Machine-learning estimates, not calculations

Within ML-r2SCAN, the Cd_Si–V_Si complex carrying total charge +1 in SiC (P63mc) (4H) is found to have a kinetic barrier to long-range diffusion of 4.28 eV.